Approximate values: calculated results with some random noise added.

With exchange and correlation described by approximate r2SCAN, the unrelaxed work of separation for the interface between largely disordered CuZr and HfO<sub>2</sub>, with 7 interfacial O atoms per nm² (remark: a learned potential made the glass) is about 3.85 J m⁻².
The approximate HSE06 functional places the (3+/5+) level relative to the valence band maximum for the N-S pair (N<sub>i</sub>–S<sub>O</sub>) in monoclinic hafnium oxide (P2<sub>1</sub>/c, #14) (remark: S_O–N_i(+5) can rearrange into a lower defect; S_O–N_i(+5) may not be converged; S_O–N_i(+3) can rearrange into a lower defect; S_O–N_i can rearrange into a lower defect; a level of S_O–N_i may be missing) at 1.2 eV.
In the case of the O-Ge pair (O<sub>i</sub>–Ge<sub>Y</sub>) in cubic yttrium oxide (Ia-3, #206) (remark: Ge_Y–O_i(-1) is lower with its parts further apart), the metastable (2-/1-) level relative to the valence band maximum from approximate r2SCAN is about 3.57 eV.
As for a Σ13(510) grain boundary in Mo with C in hole 1, the average segregation energy per defect with approximate LDA (VASP, on a learned potential's structure, mesh ang: 32) comes out at about -2.16 eV.
In approximate r2SCAN+rVV10 with HSE06 band edges, the conduction band offset of BaTiO<sub>3</sub> with respect to Bi<sub>2</sub>MoO<sub>6</sub> associated with a BaTiO<sub>3</sub> (110) [P4mm]/Bi<sub>2</sub>MoO<sub>6</sub> (100) [Pca2<sub>1</sub>] heterostructure is about 0.3 eV.
With approximate r2SCAN, the shift of the VBO and CBO (Al<sub>0.25</sub>Ga<sub>0.75</sub>N − GaN) for the In-for-Al or In-for-Ga substitution at the heterointerface of Al<sub>0.25</sub>Ga<sub>0.75</sub>N on (0001)-oriented GaN (2.85 x 10^14 cm^-2) is about -0.1 eV.
